{"compound": "orthorhombic Cu2In3K3SbCl15", "space_group": "No. 36", "method": "ML-r²SCAN+rVV10", "electron effective mass [m_0]": 0.96}
{"compound": "SrAu3Pt2", "space_group": "P6/mmm", "method": "ML-r²SCAN", "rigidity modulus [GPa]": 45.1}
{"compound": "Si38W62 metallic glass", "method": "ML-r²SCAN with HSE06's shift", "remark": "a learned potential made the glass; this method failed a lab check", "predicted optical band gap (Tauc) [eV]": 2.91}
{"compound": "monoclinic Ti7Hf3Si3C4N12", "space_group": "No. 3", "method": "ML-r²SCAN", "rigidity modulus [GPa]": 166}
{"compound": "MgSc/amorphous HfO2", "method": "ML-r²SCAN", "remark": "a learned potential made the glass", "ideal work of separation with unrelaxed surfaces [J m-2]": 2.83}
{"compound": "orthorhombic Ga5Rh6Ge", "space_group": "No. 65", "method": "ML-r²SCAN", "predicted E_gap [eV]": 0.00}
{"compound": "monoclinic Rh2IrTe6", "space_group": "No. 12", "method": "ML-r²SCAN", "rigidity modulus [GPa]": 50}
{"compound": "tetragonal NiMg6CaO8", "space_group": "No. 123", "method": "ML-r²SCAN+U", "electron effective mass [m_0]": 5.7}